Surrogate-model predictions

Formula & System & Theory & Result \\
\hline
α-BeO & Zr–C complex (Zr_Be–C_O) & estimated DFT-HSE06 & pairing energy ((C_O–Zr_Be)^1- formed from C_O^2- + Zr_Be^1+, energy cost of separating the pair) 2.91 eV \\
monoclinic HfO2 & vanadium at an interstitial site complexed with H at an interstitial site & ML-estimated DFT-HSE06 & pairing energy (EF = Ev + Eg/2, energy cost of separating the pair) -0.34 eV \\